# A fitted model's guesses for possibly hypothetical materials (not calculations)

[ML-r²SCAN] amorphous Al47Si40Sr13 oxynitride with 11% N (remark: a learned potential made the glass): E_form = -2.85 eV/atom